Every entry in this file is a machine-learned estimate of what the listed functional would return, not a calculated or measured result. Some random noise has been added.

Using ML-DFT-r2SCAN, we find that the minimum segregation energy (interface minus semiconductor interior, at the most favourable site) for substitutional As on the Si site where Cr3Ga meets Si (111) (remark: an idealized interface) is -0.4 eV.
Q: What is the ML-DFT-r2SCAN bulk-to-interface transfer energy (dopant energy at the best interface site minus that in the semiconductor) for BaGe (relaxed from COD 2311050) on Si (100) with Bi on the Si sublattice at the interface (remark: an idealized interface)? A: about -1.9 eV.
Result for the As_Ge substitutional defect at the buried interface of V3Si-covered Ge (110) (remark: an idealized interface), ML-DFT-r2SCAN level, interfacial segregation energy (energy at the preferred interface site, taking the semiconductor interior as zero): about -1.7 eV.
The ML-DFT-r2SCAN number for the segregation energy (negative when the best interface site is more stable than a site inside the semiconductor) of interstitial N at the TiNi2Ga/Si (100) interface (remark: an idealized interface) is -2.0 eV.
Q: What is the ML-DFT-r2SCAN interface segregation energy (lowest-energy interface site minus semiconductor bulk site) for the Zr2Si (relaxed from COD 2310931)/SiGe (110) interface with the Ag interstitial (remark: an idealized interface)? A: -1.9 eV.
With the ML-DFT-r2SCAN functional, the best-site segregation energy for the Cu interstitial at the Si (110) face beneath a layer of Ti3Rh5 (relaxed from COD 1523696) (remark: an idealized interface) works out to about -1.6 eV.
With ML-DFT-r2SCAN, the bulk-to-interface transfer energy (dopant energy at the best interface site minus that in the semiconductor) for Mo at an interstitial site where TiN meets SiGe (100) (remark: an idealized interface) is about -1.7 eV.
